A fitted model's guesses for real and hypothetical materials

| Compound | Space group | Functional | Remark | Result |
|---|---|---|---|---|
| orthorhombic As2O5 (100) contacted by orthorhombic RuB2 (110) | - | ML-r²SCAN+rVV10 with HSE06 band edges | this method failed a lab check | ΦBn 0.07 eV |
| BiScO3/BaSnO3 interface, coherently strained to (001)-oriented SrTiO3 | - | an ML model of a dielectric-dependent hybrid with spin–orbit coupling | this method failed a lab check | band offset VBM(BiScO3) − VBM(BaSnO3) 1.62 eV |
| bilayer YHBr2 | - | ML-r²SCAN+rVV10 | this method failed a lab check | W_sep 0.195 J m-2 |
| Mg3Se8Zr4 | R-3m, #166 | ML-r²SCAN, quasi-harmonic to first order | - | αV/3 at room temperature (r2SCAN) 13.0 ×10⁻⁶ K⁻¹ |